| Compound | Space group | System | Functional | Result |
|---|---|---|---|---|
| O1 S1 Te1 | P321 | (20-21)-oriented surface | an ML model of the study of adsorption in HSE06+D4 (starting from r2SCAN's structures) | CO adsorption energy (HSE06+D4) -0.31 eV |
| Cr1 W5 | Cmmm | (201)-oriented surface | ML-RPBE | RPBE ΔE_ads(*H) -0.70 eV |
| lanthanum monoselenide (LaSe) | Fm-3m | (100)-oriented surface | an ML model of the study of adsorption in HSE06 (starting from r2SCAN's structures) | E_ads(Cl) from HSE06 -2.08 eV |
| Fe1 Mn4 | I4/m | (110)-oriented surface | ML-RPBE | RPBE ΔE_ads(*H) -0.55 eV |
| RbTa8C4As8 | R3m | (0001) surface | ML-BEEF-vdW, on RPBE's structures | E_ads(O) from BEEF-vdW 1.54 eV |
| Zr3CN2 | P63mc | (0001) surface | ML-r²SCAN | r2SCAN-calculated carbon adsorption energy ΔE_C 1.71 eV |
| O8 Po3 Zn2 | C2/c | (001)-oriented surface | an ML model of the study of adsorption in HSE06 (starting from r2SCAN's structures) | E_ads(H) from HSE06 0.29 eV |
| tricopper germanide (Cu₃Ge) | Pmmn | (101)-oriented surface | ML-RPBE | RPBE ΔE_ads(*N) 1.40 eV |